Compound & Space group & Case & Functional & Remark & Result \\
\hline
Gd$_2$Si$_2$O$_7$ & C2/m & - & ML-r2SCAN and HSE06 & - & high-frequency dielectric constant 3.03 \\
PdCs$_2$Si$_5$Se$_4$S$_8$ & I4/mcm & phosphorus-for-sulfur substitution (P$_{S}$) & an ML model of the study of a defect (r2SCAN, against HSE06's band edges) & further charges may be stable & mid-gap defect formation energy in the most favourable chemical-potential limit 1.87 eV \\
amorphous Zr35Y33Hf32 oxide & - & - & ML-r2SCAN & a learned potential made the glass & static relative permittivity 21.1 \\
V$_2$BeO$_6$ & C2/m & beryllium diffusion via vacancies, ion charge: 2, path: the easiest & ML-HSE06 on a learned potential's paths & - & migration energy 1.20 eV \\